Estimates, from a fitted model

Here, Rb2NaYCl6 has an ML-estimated highest phonon frequency of 286 cm^-1.
Here, CsB2SbO6 has an ML-estimated highest phonon frequency of 1374 cm^-1.